Machine-learning estimates, not calculations

orthorhombic CsPbBr3(010)/tetragonal InGaP2(112) [zincblende (110)] stack
functional: surrogate r²SCAN+rVV10
interface separation energy: 0.52 J m-2

corundum-type Cr2O3(01-12)/hexagonal GaN(11-20) stack
functional: surrogate r²SCAN+rVV10
interface separation energy: 3.11 J m-2

monoclinic Nb6C5(021)/orthorhombic V2MoO8(010) stack
functional: surrogate r²SCAN+rVV10
remark: this method failed a lab check: work of separation
interface separation energy: 2.56 J m-2

Hf(0001) on B-ended ScB2(0001) (aluminium diboride structure)
functional: surrogate r²SCAN+rVV10
remark: this method has passed no lab check, and failed one on pairs that react
work of interfacial separation per unit area: 7.79 J m-2

hexagonal Sc5Si3(0001)/tetragonal TlInSe2(100) stack
functional: surrogate r²SCAN+rVV10
remark: this method failed a lab check: work of separation
interface separation energy: 1.9 J m-2

I4/mcm Co2B(101) on Fm-3m Rb2S(110)
functional: surrogate r²SCAN+rVV10
remark: this method failed a lab check: work of separation
interface separation energy: 0.9 J m-2

hexagonal Tc(0001)/trigonal GaAsO4(0001) stack
functional: surrogate r²SCAN+rVV10
remark: this method failed a lab check: work of separation
interface separation energy: 1.99 J m-2

P6/mmm VB2(10-11) on Ia-3 In2O3(110)
functional: surrogate r²SCAN+rVV10
remark: this method failed a lab check: work of separation
interface separation energy: 1.81 J m-2

Cr(110) deposited on Mo-terminated rhombohedral MoB2-structured MoB2(0001)
functional: surrogate r²SCAN+rVV10
remark: this method has passed no lab check, and failed one on pairs that react
work of interfacial separation per unit area: 4.71 J m-2

cubic CeO2(111)/monoclinic PrNbO4(22-1) stack
functional: surrogate r²SCAN+rVV10
interface separation energy: 1.62 J m-2

rhombohedral Y2C(0001)/hcp Er(10-11) stack
functional: surrogate r²SCAN+rVV10
interface separation energy: 2.02 J m-2

hexagonal Ru(0001)/TiAl3-type NbGa3(001) stack
functional: surrogate r²SCAN+rVV10
interface separation energy: 4.34 J m-2

orthorhombic SiSe2(100)/rhombohedral Bi2Te2Se(0001) stack
functional: surrogate r²SCAN+rVV10
interface separation energy: 0.14 J m-2

F-43m BN(110) on P42/mnm MgF2(100)
functional: surrogate r²SCAN+rVV10
interface separation energy: 0.68 J m-2

α-W(110)/hexagonal LiPd(0001) stack
functional: surrogate r²SCAN+rVV10
interface separation energy: 4.02 J m-2

L12 NbRh3(111)/cubic Pd3Sn(100) stack
functional: surrogate r²SCAN+rVV10
interface separation energy: 3.97 J m-2

hexagonal NbN(10-11)/B1 KF(100) stack
functional: surrogate r²SCAN+rVV10
remark: this method failed a lab check: work of separation
interface separation energy: 0.83 J m-2

monoclinic Bi2Se3O10(100)/monoclinic ZnAs2(100) stack
functional: surrogate r²SCAN+rVV10
interface separation energy: 0.55 J m-2

cubic Nb3Sn(110)/hexagonal TaS2(0001) stack
functional: surrogate r²SCAN+rVV10
interface separation energy: 2.69 J m-2

cubic CoSi2(110)/tetragonal TmOI(001) stack
functional: surrogate r²SCAN+rVV10
remark: this method failed a lab check: work of separation
interface separation energy: 0.35 J m-2

orthorhombic IrGe(001)/orthorhombic Si2N2O(100) stack
functional: surrogate r²SCAN+rVV10
remark: this method failed a lab check: work of separation
interface separation energy: 1.95 J m-2

hexagonal Pt2Ge(10-10)/TiO2(100) [P4_2/mnm] stack
functional: surrogate r²SCAN+rVV10
remark: this method failed a lab check: work of separation
interface separation energy: 0.62 J m-2

Pb(111) deposited on ruthenium diboride-structured OsB2(110)
functional: surrogate r²SCAN+rVV10
remark: this method has passed no lab check, and failed one on pairs that react
work of interfacial separation per unit area: 1.49 J m-2

orthorhombic Pt2Ge3(201)/anti-K2NiF4-type Ca4Bi2O(001) stack
functional: surrogate r²SCAN+rVV10
remark: this method failed a lab check: work of separation
interface separation energy: 1.11 J m-2

trigonal Sb2Te(0001)/simple cubic Po(100) stack
functional: surrogate r²SCAN+rVV10
interface separation energy: 0.44 J m-2

cubic Ni3Ge(110)/cubic ZnTe(110) stack
functional: surrogate r²SCAN+rVV10
remark: this method failed a lab check: work of separation
interface separation energy: 2.18 J m-2

antiperovskite Ti3AlC(111)/hexagonal Si3N4(10-10) stack
functional: surrogate r²SCAN+rVV10
remark: this method failed a lab check: work of separation
interface separation energy: 3.51 J m-2

tetragonal Mo2B(211)/tetragonal Ba2Nb5O9(001) stack
functional: surrogate r²SCAN+rVV10
interface separation energy: 2.04 J m-2

P-6m2 ZrTe(10-10) on P6/mmm SrPd5(10-10)
functional: surrogate r²SCAN+rVV10
interface separation energy: 1.74 J m-2

Pnma CoB(210) on C2/m Gd3BiO3(100)
functional: surrogate r²SCAN+rVV10
remark: this method failed a lab check: work of separation
interface separation energy: 1.84 J m-2

Pm-3m ThRh3(110) on Fd-3m Mg2GeO4(110)
functional: surrogate r²SCAN+rVV10
remark: this method failed a lab check: work of separation
interface separation energy: 2.55 J m-2

tetragonal GeO2(101)/trigonal Se(10-10) stack
functional: surrogate r²SCAN+rVV10
interface separation energy: 0.38 J m-2